Neural-network predictions for materials that may not exist (not first-principles results).

- PtMn(SO4)2 [C2/m], (001) surface, from the bulk band edges: ML-HSE06 E$_{vac}$ − E$_{VBM}$ 6.6 eV